Machine-learning estimates, not calculations

{"formula": "A-lanthanum oxide", "case": "gallium–oxygen complex (Ga_La–Oᵢ)", "xc": "ML-HSE06", "remark": "shallow levels aren't counted", "(0/2-) charge transition level above the VBM [eV]": 2.02}
{"formula": "monoclinic hafnium oxide", "case": "vacancy–nickel complex (V_Hf–Niᵢ)", "xc": "ML-predicted HSE06", "remark": "shallow levels aren't counted", "(0/1-) charge transition level above the VBM [eV]": 1.78}
{"formula": "4H-silicon carbide", "case": "vacancy–fluorine complex (V_C–Fᵢ)", "xc": "ML-HSE06", "remark": "shallow levels aren't counted", "(0/1-) charge transition level above the VBM [eV]": 2.34}
{"formula": "monoclinic zirconia", "case": "molybdenum–oxygen complex (Mo_Zr–Oᵢ)", "xc": "estimated HSE06", "remark": "shallow levels aren't counted", "(1-/2-) charge transition level above the VBM [eV]": 3.85}
{"formula": "diamond cubic silicon", "case": "carbon–chromium complex (Cᵢ–Crᵢ)", "xc": "surrogate HSE06", "remark": "shallow levels aren't counted", "(1+/0) charge transition level above the VBM [eV]": 0.25}
{"formula": "wurtzite GaN", "sg": "P63mc", "case": "Nb on Ga's site next to a vacancy of N", "xc": "surrogate HSE06", "remark": "shallow levels aren't counted", "(2+/1+) charge transition level above the VBM [eV]": 1.63}
{"formula": "wurtzite AlN", "sg": "P63mc", "case": "interstitial C next to interstitial Cl", "xc": "ML-HSE06", "remark": "shallow levels aren't counted", "(1-/3-) charge transition level above the VBM [eV]": 4.69}
{"formula": "quartz (silica)", "sg": "P3₂21, no. 154", "case": "potassium–sodium complex (K_Si–Naᵢ)", "xc": "surrogate HSE06", "remark": "shallow levels aren't counted", "(1-/2-) charge transition level above the VBM [eV]": 3.61}